{"formula": "YHfN2", "sg": "P4/mmm", "xc": "ML-PBEsol", "electrical resistivity at 300 K [μΩ cm]": 12}
{"formula": "melt-quenched amorphous Al0.35B0.28Si0.24K0.13O1.49", "xc": "ML-r2SCAN+rVV10", "remark": "a learned potential made the glass", "material density [g/cm³]": 2.2}
{"formula": "melt-quenched amorphous Sn0.66Ga0.2Si0.14O1.9", "xc": "ML-r2SCAN", "remark": "a learned potential made the glass", "ε(0)": 13}
{"formula": "melt-quenched amorphous Si0.75Mg0.25OxNy (N/(N+O) = 0.38)", "xc": "ML-r2SCAN", "remark": "a learned potential made the glass", "predicted Eg including tail states [eV]": 3.4}
{"formula": "rutile-structured GeO2(110)/Sc(0001) interface", "xc": "ML-r2SCAN+rVV10 with HSE06 band edges", "ΦBn [eV]": 0.3}
{"formula": "crystalline Hf3WN4 electrode on amorphous Al2O3", "xc": "ML-r2SCAN", "remark": "a learned potential made the glass; this method failed a lab check", "metal gate effective work function [eV]": 4.9}
{"formula": "In2B2CN(01-18) slab", "sg": "R3m", "xc": "ML-r2SCAN", "work function Φ [eV]": 4.0}
{"formula": "AlGaAs2(110) covered by Ta2Si", "xc": "ML-r2SCAN", "interface energy [J/m^2]": 1.5}
{"formula": "ZrSc5P4", "sg": "C2/m", "xc": "ML-r2SCAN", "shear modulus μ [GPa]": 61}
{"formula": "melt-quenched amorphous Si0.52Al0.48OxNy (N/(N+O) = 0.48)", "xc": "ML-r2SCAN+rVV10", "remark": "a learned potential made the glass", "material density [g/cm³]": 3.0}
{"formula": "Mn dissolved in Cu at 850 K", "xc": "ML-r2SCAN", "ΔG_seg at grain boundaries [eV]": -0.2}
{"formula": "I-4 Ni3P(110) on Amm2 KNbO3(100), fit 2", "xc": "ML-r2SCAN+rVV10", "remark": "this method failed a lab check", "W_sep [J/m^2]": 0.7}
{"formula": "AlScCa2O5", "sg": "Ima2", "case": "Ca vacancy (Va_{Ca}) diffusion, ion charge: 3, path: the easiest", "xc": "ML-r2SCAN on a learned potential's paths", "E_mig [eV]": 1.6}
{"formula": "InSr6S4(001) slab", "sg": "Cmcm", "xc": "ML-r2SCAN", "work function Φ [eV]": 2.6}
{"formula": "Tc dissolved in Pt at 600 K", "xc": "ML-r2SCAN", "ΔG_seg at grain boundaries [eV]": 0.0}
{"formula": "La2AlSe5", "sg": "P21/c", "case": "Al vacancy", "xc": "ML-r2SCAN+rVV10 with HSE06 band edges", "remark": "further charges may be stable", "(0/+1) charge transition level above the VBM [eV]": 0.5}